{"compound": "AsSSe2", "space_group": "P1", "method": "ML-r2SCAN meta-GGA", "predicted bandgap energy [eV]": 1.53}
{"compound": "non-crystalline Ge0.08As0.25Sb0.22Te0.06Se0.39", "method": "an ML model of a learned potential", "ρ [g/cc]": 4.90}
{"compound": "Mg2HgSe3", "space_group": "Cc", "system": "Hg vacancy, growth conditions most conducive to defect formation", "method": "ML-r²SCAN+rVV10 with HSE06 band edges", "remark": "further charges may be stable", "defect formation energy E^f for a mid-gap Fermi level [eV]": 1.98}
{"compound": "NaHgScSm", "space_group": "F-43m", "system": "single Hg ↔ Na site swap, charge: 0", "method": "ML-r2SCAN meta-GGA", "antisite pair formation energy (nearby sites) [eV]": 0.13}
{"compound": "non-crystalline Ge0.25As0.46Se0.29", "method": "ML-r²SCAN+rVV10", "remark": "a learned potential made the glass", "formation energy per atom (E_form) [eV per atom]": -0.01}
{"compound": "monolayer ZrS2 on PdTe2", "method": "ML-r²SCAN+rVV10 with HSE06 band edges", "remark": "this method failed a lab check", "n-type barrier height [eV]": 0.30}
{"compound": "Mo-ended Mo3Si (110)/Sr (111) interface", "method": "ML-r²SCAN+rVV10", "remark": "this method failed a lab check", "ideal work of separation [J/m2]": 2.10}
{"compound": "P63/m Si3N4 (10-10)/I-42m Cu2ZnGeSe4 (001)", "method": "ML-r²SCAN+rVV10", "remark": "this method failed a lab check", "ideal work of separation [J/m2]": 1.21}
{"compound": "SrO-ended SrTiO3 (001)/V (110) interface", "method": "ML-r²SCAN+rVV10 with HSE06 band edges", "n-type barrier height [eV]": -0.02}
{"compound": "ZnNa2Se2", "space_group": "I4/mmm", "method": "ML-r2SCAN meta-GGA", "predicted bandgap energy [eV]": 2.05}
{"compound": "C7H3N4I", "space_group": "P21", "method": "ML-r²SCAN+rVV10", "electron effective mass m* [m0]": 5.7}
{"compound": "Pm-3m TaIr3 (111) on a R3m MoS2 (0001) substrate", "method": "ML-r²SCAN+rVV10 with HSE06 band edges", "remark": "this method failed a lab check", "n-type barrier height [eV]": 0.55}
{"compound": "non-crystalline Bi0.39Ta0.38Zr0.23O1.995", "method": "ML-r2SCAN meta-GGA", "remark": "a learned potential made the glass", "dielectric constant κ (static)": 24.3}
{"compound": "SnZnAsP", "space_group": "I212121", "system": "Na atom occupying a Zn lattice site, growth conditions most conducive to defect formation", "method": "ML-r²SCAN+rVV10 with HSE06 band edges", "remark": "further charges may be stable", "defect formation energy E^f for a mid-gap Fermi level [eV]": 1.34}
{"compound": "LuHfVO4", "space_group": "Cmcm", "system": "(221) surface", "method": "ML-r²SCAN+U+rVV10", "valence band maximum below the vacuum level [eV]": 3.57}
{"compound": "Ba10Sb7MoAt7O19", "space_group": "Cmcm", "system": "At on O's site", "method": "ML-r²SCAN with HSE06 band edges", "remark": "further charges may be stable", "(0/−1) level relative to the valence band maximum [eV]": 1.17}
{"compound": "Al2SrS2Se2", "space_group": "Cccm", "system": "(010) face, from the bulk band edges", "method": "ML-HSE06 hybrid DFT", "valence band maximum below the vacuum level [eV]": 4.89}
{"compound": "In0.5625Al0.1875Ga0.25P/MgS interface grown on GaAs(001)", "method": "ML-HSE06+SOC", "remark": "this method failed a lab check", "valence band discontinuity ΔE_v (positive if higher in In0.5625Al0.1875Ga0.25P) [eV]": 2.05}
{"compound": "CuPd3Sr4", "space_group": "Pmm2", "method": "ML-r2SCAN meta-GGA", "intraband plasma frequency [eV]": 3.30}
{"compound": "P-3m1 Pr2O2S (0001) grown on F-43m AlSb (110)", "method": "ML-r²SCAN+rVV10 with HSE06 band edges", "remark": "4f levels left out", "valence band discontinuity ΔE_v (positive if higher in Pr2O2S) [eV]": -2.27}
{"compound": "Pm-3m RuAl (111)/Pnma SrRuO3 (010)", "method": "ML-r²SCAN+rVV10", "remark": "this method failed a lab check", "ideal work of separation [J/m2]": 3.90}
{"compound": "amorphous Hf41In30Zn22As7 oxide", "method": "ML-r²SCAN+rVV10", "remark": "a learned potential made the glass", "formation energy per atom (E_form) [eV per atom]": -2.63}
{"compound": "amorphous Si61Al28Ti11 oxynitride with 18% N", "method": "an ML model of a learned potential", "ρ [g/cc]": 2.62}
{"compound": "non-crystalline SiLaYOxNy (Si:La:Y = 54:42:4, O:N = 73:27)", "method": "an ML model of a learned potential", "ρ [g/cc]": 4.61}